Estimated by a model fitted to DFT

{"formula": "NbSe3 (001) on a Sr2Ta2O7 (010) substrate", "xc": "surrogate r²SCAN+rVV10", "remark": "this method failed a lab check: work of separation", "work of interfacial separation [J/m^2]": 0.3}
{"formula": "CaMg2Sb2 (0001) on a GaAs (111)A substrate", "xc": "surrogate r²SCAN+rVV10", "work of interfacial separation [J/m^2]": 0.9}
{"formula": "Tc (10-11) on a WS2 (0001) substrate", "xc": "surrogate r²SCAN+rVV10", "remark": "this method failed a lab check: work of separation", "work of interfacial separation [J/m^2]": 1.3}
{"formula": "P-1 HfZrO4(101) [baddeleyite (-101)] on R-3m TlErS2(0001)", "xc": "surrogate r²SCAN+rVV10", "work of interfacial separation [J/m^2]": 0.3}
{"formula": "P (010) on a SrSi6N8 (110) substrate", "xc": "surrogate r²SCAN+rVV10", "work of interfacial separation [J/m^2]": 0.9}
{"formula": "YI3 (0001) on an Ag2GeS3 (010) substrate", "xc": "surrogate r²SCAN+rVV10", "work of interfacial separation [J/m^2]": 0.2}
{"formula": "CuInTe2 (110) on a GeS (100) substrate", "xc": "surrogate r²SCAN+rVV10", "work of interfacial separation [J/m^2]": 0.3}
{"formula": "YRh2 (100) on a t-ZrO2 (100) substrate", "xc": "surrogate r²SCAN+rVV10", "remark": "this method failed a lab check: work of separation", "work of interfacial separation [J/m^2]": 2.2}